Neural-network predictions for real and hypothetical materials.

With an ML model of the study of adsorption in HSE06+D4 (starting from r2SCAN's structures), we obtain for the (112) surface of Pt5GeP [P4/mmm] an adsorption energy of S by HSE06+D4 of -1.54 eV. Calculations on amorphous As28Si12Se28S32 with an ML model of a learned potential yield a density of 3.12 g/cm³. Calculations on the amorphous Al2O3/largely disordered AuRu interface, interfacial oxygen 4.5 nm⁻² with ML-DFT-r2SCAN (remark: a learned potential made the glass; this method failed a lab check) yield an effective work function of 5.99 eV. Calculations on the CaSe (100)/B2AsP (100) [P-4m2] [zincblende (110)] interface with ML-r2SCAN+rVV10 with HSE06 band edges yield a valence offset (film less substrate) of -1.02 eV. Calculations on BaSr3In2Ag8Au6 [Pmmn] with ML-DFT-r2SCAN yield a plasma frequency of 4.08 eV. Calculations on a tellurium monovacancy in K2Ga2TeS3 [C2] with ML-r2SCAN+rVV10 with HSE06 band edges (remark: further charges may be stable) yield a transition level above valence band (0/-1) of 2.39 eV. With ML-DFT-r2SCAN, we obtain for RhGa6 [C2/c] an estimated band gap of 0.00 eV. Calculations on Al4Ge9SiO26 (103) [P1] (from the bulk band edges) with ML-DFT-HSE06 yield an ionization potential of 9.29 eV. With ML-r2SCAN+rVV10 with HSE06 band edges, we obtain for ML PtSe2 on a Cr (110) electrode (remark: this method failed a lab check) an electron barrier of 1.24 eV. Calculations on monolayer GaSe on Ca2N with ML-r2SCAN+rVV10 with HSE06 band edges (remark: this method failed a lab check) yield an electron barrier of 0.59 eV. With ML-DFT-r2SCAN, we obtain for Be5TiPt6 [Immm] an estimated band gap of 0.00 eV. Calculations on Hf2RuSi2 (102) [P21212] with ML-r2SCAN+rVV10 yield a surface energy of 2.47 J/m². Calculations on Li3AlAs2 (150) [Ibam] (from the bulk band edges) with ML-DFT-HSE06 yield an ionization potential of 4.14 eV. With ML-DFT-r2SCAN, we obtain for GdLuO3 (010) [P21212] (from the bulk band edges) an ionization potential of 4.60 eV. With ML-DFT-r2SCAN, we obtain for BaGa4O7 [C2/c] a static dielectric constant of 9.7. Calculations on a-Si0.49Ti0.28Sr0.23O1.057N0.475 with an ML model of a learned potential yield a density of 3.51 g/cm³. Calculations on amorphous Al86Si11Ti3 oxide with ML-DFT-HSE06 (remark: a learned potential made the glass) yield an estimated gap with tail states of 4.71 eV. With ML-DFT-r2SCAN, we obtain for In2Ga9Al [P4/mmm] a bulk modulus of 55 GPa. Calculations on a substitutional magnesium impurity at the gallium site in CdGa4P4S [R3m] (under the most favorable growth conditions for the defect) with ML-r2SCAN with HSE06 band edges (remark: further charges may be stable) yield a formation energy with Fermi level in mid gap of 0.47 eV. With ML-DFT-PBEsol, we obtain for YSbOSe2 (112) [P4/nmm] a work function of 4.36 eV. With ML-r2SCAN+rVV10, we obtain for double-layer MgB2Se6 (remark: this method failed a lab check) a work of separation of 0.264 J/m². Calculations on Yb(NO3)3 [P21/c] with ML-DFT-r2SCAN yield an electronic permittivity by r2SCAN of 2.82. Calculations on C8H20AlN3 [P-1] with ML-r2SCAN+rVV10 yield a formation energy of -0.17 eV per atom. Calculations on a dilute W solute in tantalum [P6/mmm] with ML-DFT-r2SCAN yield a heat of solution from its element of -0.09 eV.